# Surrogate-model predictions (not calculations)

CaIn4GeSe9 (space group P-1); ML-r2SCANh (remark: without LO-TO splitting); highest zone-center phonon 286 cm-1
BaSnPdPb3S10 (space group P-1); ML-r2SCAN meta-GGA (remark: without LO-TO splitting); highest zone-center phonon 392 cm-1
Ag3Hg2Al3Te8 (space group P-4); ML-r2SCAN+rVV10 (remark: without LO-TO splitting); highest zone-center phonon 336 cm-1
AsON (space group I212121); ML-r2SCAN meta-GGA (remark: without LO-TO splitting); highest zone-center phonon 1111 cm-1
Cd5Te4Se (space group P3m1); ML-r2SCAN+rVV10 (remark: without LO-TO splitting); highest zone-center phonon 187 cm-1
Sr2In2O5 (space group C2/m); ML-r2SCAN meta-GGA (remark: without LO-TO splitting); highest zone-center phonon 578 cm-1
Mg3Zr2O7 (space group Cmcm); ML-PBE0 (remark: without LO-TO splitting); highest zone-center phonon 785 cm-1
Co6As4Pt3Rh10 (space group P-3m1); ML-r2SCAN meta-GGA (remark: without LO-TO splitting); highest zone-center phonon 278 cm-1
Ba2ZnTeO6 (space group R-3); ML-r2SCANh (remark: without LO-TO splitting); highest zone-center phonon 727 cm-1
BaPtS3 (space group Pnma); ML-r2SCAN+rVV10 (remark: without LO-TO splitting); highest zone-center phonon 387 cm-1
Sr2LiMg9CdGaO14 (space group Pc); ML-r2SCAN meta-GGA (remark: without LO-TO splitting); highest zone-center phonon 710 cm-1
Sr3Gd4O9 (space group Cc); ML-r2SCAN0 (remark: without LO-TO splitting); highest zone-center phonon 621 cm-1
La3LuIn4Te12 (space group P-4m2); ML-r2SCAN+U (remark: without LO-TO splitting); highest zone-center phonon 188 cm-1
Ca7In2Se8S2 (space group P-3m1); ML-r2SCAN+rVV10 (remark: without LO-TO splitting); highest zone-center phonon 330 cm-1
BaC2 (space group C2/c); ML-r2SCAN meta-GGA (remark: without LO-TO splitting); highest zone-center phonon 1869 cm-1
Nd2CdReO6 (space group P21/c); ML-r2SCAN+U (remark: without LO-TO splitting); highest zone-center phonon 691 cm-1